Surrogate-model predictions

According to ML-estimated r2SCAN+rVV10, tetragonal AlGaAs2(100) [zincblende (110)] on top of orthorhombic Sc2Se3(001) has a work of separation (WoS) of 1.27 J/m². According to ML-estimated r2SCAN+rVV10, hexagonal MoN(10-10) on top of orthorhombic CaSnO3(010) (remark: this method failed a lab check: work of separation) has a work of separation (WoS) of 3.02 J/m². At the ML-estimated r2SCAN+rVV10 level, cubic YPt3(111) on top of cubic TiTc(111) shows a work of separation (WoS) of 3.78 J/m². According to ML-estimated r2SCAN+rVV10, cubic LaPd3(100) on top of hexagonal ThNi2(10-11) has a work of separation (WoS) of 3.44 J/m².